Machine-learning estimates, not calculations

Fm-3m VN(100) on F-43m NbRuSb(100) by surrogate r2SCAN+rVV10 (remark: this method failed a lab check: work of separation) => ideal work of separation 1.63 J/m²
Pm-3m AuZn(110) on I4/mmm SrGa4(112) by surrogate r2SCAN+rVV10 => ideal work of separation 1.73 J/m²
orthorhombic Sc2Te3 (001)/tetragonal LaCuOS (102) by surrogate r2SCAN+rVV10 => ideal work of separation 0.9 J/m²
Fm-3m LaBi(100) on Pbcm TlF(100) by surrogate r2SCAN+rVV10 (remark: this method failed a lab check: work of separation) => ideal work of separation 0.33 J/m²